Estimates, from a fitted model

For each compound: ML-estimated formation enthalpy [eV/atom]; ML-estimated thermal conductivity [W/(m K)]; ML-estimated melting point [K]
Br₆Cs₂KLa (Fm3̄m) is -2.18 0.55 1000
Ag₂Sb is 0.01 25.3 860
Ce₂Eu₂O₇ is -3.65 5.7 2600
Al3Pt is -0.68 21.5 1500
Cl₄Ta₃ is -1.14 1.52 1000
Mn₃Te₄ is -0.45 1.99 1100
HIZn is -0.37 1.77 510
Mn₀.₁Al₀.₃₆Fe₂.₃₁O₄ is -1.95 7.3 1800